Machine-learning estimates, not calculations

1. baddeleyite (ZrO2), In_Zr-F_i complex: ML-estimated HSE06 complex binding energy with E_F at the host's own trapped hole's level 0.88 eV
2. silicon, Pt_Si substitution next to interstitial Si: surrogate HSE06 equilibrium binding energy at the valence band's top 1.42 eV
3. hexagonal La2O3, complex of a single Zr atom replacing La and an interstitial Ni atom at nearest-neighbour separation: ML-HSE06 binding energy (positive if they attract) (Fermi level at the conduction band's bottom) 0.57 eV
4. α-Al2O3, C substituting for O next to Sn replacing an Al atom: ML-predicted HSE06 binding energy, neutral complex from neutral partners 3.95 eV